Rough figures, taken from calculations and perturbed at random.

System: a complex of Li replacing Al and S replacing N (LiAl–SN) in w-aluminum nitride; functional: approximate DFT-HSE06; (0/-) level relative to the valence band maximum: 0.82 eV.
For the Zn vacancy (VZn) in zincblende zinc sulfide, the (0/2-) level relative to the valence band maximum at the approximate DFT-r2SCAN level of theory is about 0.58 eV.
According to approximate DFT-HSE06, the (+/-) level relative to the valence band maximum for a complex of N replacing O and the O vacancy (NO–VO) in zircon-type ZrSiO4 (remark: N_O–v_O(+1) has rearranged away from the named sites) equals 3.4 eV.
Property: (+/-) level relative to the valence band maximum; system: a complex of H at an interstitial site and the O self-interstitial (H_i–O_i) in C-type yttrium oxide; approximate PBE0 value: 2.1 eV.
Here the (2+/0) level relative to the valence band maximum for a complex of Ba replacing Hf and Y replacing Hf (BaHf–YHf) in m-hafnium oxide (remark: the host may rearrange around Ba_Hf–Y_Hf(+2); Ba_Hf–Y_Hf(0) has rearranged away from the named sites; the host may rearrange around Ba_Hf–Y_Hf(0)) is given by approximate PBE0 as 0.70 eV.
Checked the approximate DFT-HSE06 (-/2-) level relative to the valence band maximum for a complex of Sr replacing Hf and Li at an interstitial site (Sr_Hf–Li_i) in monoclinic hafnium oxide (remark: at or just beyond a band edge in HSE06) and got 5.92 eV.
System: a complex of Si replacing Al and the Al vacancy (SiAl–VAl) in w-aluminum nitride; functional: approximate DFT-HSE06; (-/2-) level relative to the valence band maximum: about 1.93 eV.
Property: (0/-) level relative to the valence band maximum; system: a complex of Mg replacing Si and N replacing C (MgSi–NC) in 4H-silicon carbide; approximate DFT-HSE06 value: about 0.32 eV.
For the (2+/0) level relative to the valence band maximum for Sn on Zn's site next to Sn on Zn's site in wurtzite ZnO (P63mc) (remark: at or just beyond a band edge in HSE06), the approximate DFT-HSE06 value is about 3.0 eV.
The (-/2-) level relative to the valence band maximum that approximate PBE0 assigns to the Al vacancy (VAl) in wurtzite aluminum nitride (remark: v_Al can rearrange into a lower defect) is 2.59 eV.
Within approximate DFT-HSE06, the (+/0) level relative to the valence band maximum for Fe on Ga's site next to Zn on Ga's site in beta-Ga2O3 (C2/m) comes to 0.62 eV.
For a vacancy of O next to interstitial H in theta-Al2O3 (C2/m) (remark: the atom fills the vacancy), we find the approximate PBE0 (+/-) level relative to the valence band maximum to be 5.34 eV.
The approximate DFT-HSE06 (3-/4-) level relative to the valence band maximum for a complex of Zr replacing La and the La vacancy (ZrLa–VLa) in hexagonal lanthanum oxide (remark: the host may rearrange around Zr_La–v_La(-4); Zr_La–v_La(-4) may not be converged) is 5.39 eV.
The predicted (+/0) level relative to the valence band maximum for a complex of C replacing O and the O vacancy (CO–VO) in alpha-quartz silica (P3221) (remark: C_O–v_O(+1) has rearranged away from the named sites; C_O–v_O(0) has rearranged away from the named sites), using approximate DFT-r2SCAN, is about 2.76 eV.
